# Properties predicted by machine learning for real and hypothetical materials

According to ML-r2SCAN, NaSn2Ge3 (space group I4/mmm) has a compression modulus of 44.3 GPa.
At the ML-r²SCANh level, Ba3Dy2Tc2B6O19 (space group Pnma) (remark: without LO-TO splitting) shows a highest phonon wavenumber at q = 0 (without LO–TO splitting) of 1417 cm^-1.
According to ML-r²SCAN+U+rVV10, In2WO5(O2) (space group P21/c) has a formation enthalpy of -1.79 eV/atom.
At the ML-r²SCAN+rVV10 level, tetragonal Ba₄In₂Se₂O₅ (space group P4/mbm, #127) (at 300 K) shows a lattice thermal conductivity without isotope scattering of 1.71 W/mK.
At the ML-r2SCAN level, crystalline Al₃TiC₄ on an a-Al₂O₃ substrate, interfacial oxygen 2 nm⁻² (remark: a learned potential made the glass; this method failed a lab check) shows an effective work function of the metal on the dielectric of 3.50 eV.
According to ML-r²SCAN+rVV10 with HSE06 band edges, a film of Rh(001) on LiYF₄(112) has a Φ_Bn of 4.52 eV.
According to ML-r²SCAN+rVV10 with HSE06 band edges, hexagonal Sc₅Si₃(101̄0)/cubic BaZrO₃(100), lattice match 2 (remark: this method failed a lab check) has a Φ_Bn of 0.40 eV.
According to ML-r2SCAN, triclinic Ca₉Cd₉S₁₆Cl₂₈ (space group P1̄, #2) has a compression modulus of 20.1 GPa.
At the ML-r2SCAN level, tetragonal La₆Fe₂Cu₂Si₉Pt₂ (space group P4/nmm, #129) shows an intraband plasma frequency of 2.14 eV.
According to ML-r²SCAN on a learned potential's paths, Mg diffusion via vacancies in orthorhombic Cd₂MgO₃ (space group Pmmn, #59) (ion charge: 2, path: the easiest) has an E_m of 2.05 eV.
According to ML-GW (G₀W₀@r²SCAN), triclinic Ca₂La₅Zr₂Cu₃Se₁₅ (space group P1̄, #2) has a predicted VBM–CBM gap of 1.39 eV.
At the ML-HSE06 level, orthorhombic Tl₂Pd₂PaSe₄ (space group Pna2₁, #33) shows a predicted VBM–CBM gap of 0.05 eV.